Surrogate-model predictions for real and hypothetical materials (not first-principles results).

[ML-HSE06 + spin-orbit coupling] In0.0625Al0.4375Ga0.5P/GaAs heterojunction, coherently strained to (110)-oriented GaP (remark: this method failed a lab check): electron barrier from the first layer into the second = 0.06 eV
[ML-r²SCAN+rVV10 with HSE06 band edges] cubic ZrRh3 (100)/β-Ba2TiO4 (010) Schottky contact (remark: this method failed a lab check): electron barrier = 2.35 eV